crystal; space group; functional; lowest photon energy with direct absorption coefficient α_dir ≥ 10 μm⁻¹ [eV]
Fe5Mn5Si2O16; P2_1; ML-r2SCAN+U shifted to the HSE06 gap; 3.14